ML estimates for possibly hypothetical materials (not calculations):

Crystal; Theory; n-type Schottky barrier [eV]
potassium(110) deposited on X1 oxyorthosilicate-structured lanthanum oxyorthosilicate (−101); ML-r2SCAN+rVV10 with HSE06 band edges; 1.4